Compound & Space group & System & Functional & Specific surface energy [J m⁻²] \\
\hline
LaC$_{9}$(001) surface & Amm2 & - & ML-DFT (LDA) & 0.4 \\
Be2InPN4 & Pmn21 & (010) surface & ML-DFT-r2SCAN & 1.2 \\
CuGa$_{2}$O$_{6}$S(20$\bar{1}$) surface & C2 & - & ML-DFT-r2SCAN & 0.5 \\
Co$_{3}$VTi$_{2}$(0001) surface & P$\bar{3}$m1 & - & ML-DFT-r2SCAN & 2.6 \\
Sr$_{2}$NaGe$_{2}$(211) surface & P4/mbm & - & ML-DFT-r2SCAN & 0.6 \\
ZnGa4Sb4S & R3m & (11-23) surface & ML-r2SCAN+rVV10 & 0.7 \\
potassium oxide(100) surface & Pna2$_{1}$ & - & ML-r2SCAN+rVV10 & 0.3 \\
MoNaF$_{4}$(100) surface & C2/c & - & ML-r2SCAN+U & 0.5 \\
Ge$_{2}$SiP$_{4}$(0001) surface & R$\bar{3}$ & - & ML-DFT-r2SCAN & 0.6 \\
RhBa$_{6}$N$_{2}$(11$\bar{1}$) surface & C2/m & - & ML-r2SCAN+rVV10 & 0.3 \\
Fr$_{8}$CsBr(11$\bar{2}$2) surface & P3m1 & - & ML-r2SCAN+rVV10 & 0.1 \\
Li$_{5}$Rb$_{2}$B$_{7}$O$_{14}$(110) surface & Ama2 & - & ML-DFT-r2SCAN & 0.6 \\
C$_{20}$H$_{14}$N$_{2}$O$_{2}$(010) surface & P2$_{1}$/c & - & ML-r2SCAN+rVV10 & 0.1 \\
Li2Pt & Pnma & (210) surface & ML-DFT-r2SCAN & 0.8 \\
Ag$_{3}$CsO$_{2}$(100) surface & Ibam & - & ML-DFT-r2SCAN & 0.5 \\
AuPd$_{20}$Sn$_{4}$Cu$_{3}$Ho$_{3}$(011) surface & R$\bar{3}$ & - & ML-DFT-r2SCAN & 1.4 \\
Hg$_{2}$AgSc$_{5}$(110) surface & I4/mcm & - & ML-DFT-PBEsol & 1.3 \\
Co$_{3}$Mg$_{3}$Sc$_{2}$(01$\bar{1}$1) surface & P$\bar{3}$m1 & - & ML-DFT-r2SCAN & 1.2 \\
Ti7Si4N13 & R-3m & (01-12) surface & ML-DFT-r2SCAN & 2.0 \\
LaSc3Se6 & C2/m & (10-1) surface & ML-DFT-r2SCAN & 0.4 \\
GaInTe$_{4}$(010) surface & Cc & - & ML-DFT-r2SCAN & 0.2 \\
Rh$_{3}$BiS$_{6}$(0001) surface & P$\bar{3}$1c & - & ML-DFT-r2SCAN & 0.4 \\
Sn$_{2}$CaTe$_{3}$(01$\bar{1}$2) surface & P$\bar{3}$m1 & - & ML-r2SCAN+rVV10 & 0.4 \\
Na$_{3}$ScW$_{6}$O$_{21}$(100) surface & P2/m & - & ML-DFT-r2SCAN & 0.4 \\